# Neural-network predictions for real and hypothetical materials (not calculations)

melt-quenched amorphous La$_{2}$O$_{3}$–B$_{2}$O$_{3}$–ZrO$_{2}$ (65.2 mol% La$_{2}$O$_{3}$, 13.4 mol% B$_{2}$O$_{3}$, 21.4 mol% ZrO$_{2}$) was studied in ML-r2SCAN+rVV10 (remark: a learned potential made the glass), where its E$_{form}$ equals -3.59 eV per atom. melt-quenched amorphous Al$_{2}$O$_{3}$–HfO$_{2}$ (92.3 mol% Al$_{2}$O$_{3}$, 7.7 mol% HfO$_{2}$) was studied in ML-r2SCAN+rVV10 (remark: a learned potential made the glass), where its E$_{form}$ equals -3.25 eV per atom. a-Ni$_{79}$Ta$_{21}$ (at.%) was studied in ML-r2SCAN (remark: a learned potential made the glass), where its E$_{form}$ equals -0.12 eV per atom. Within ML-r2SCAN+rVV10, melt-quenched amorphous SiO$_{2}$–TiO$_{2}$–Al$_{2}$O$_{3}$ (52.3 mol% SiO$_{2}$, 34.1 mol% TiO$_{2}$, 13.6 mol% Al$_{2}$O$_{3}$) (remark: a learned potential made the glass) is found to have an E$_{form}$ of -3.08 eV per atom.